Calculated results with some random noise added

WSe2 in P63/mmc, As migration by the interstitial mechanism, bulk 2H, charge 0, unpaired electrons: 1 by approximate r2SCAN meta-GGA => migration barrier in the (0 0 1) plane 0.48 eV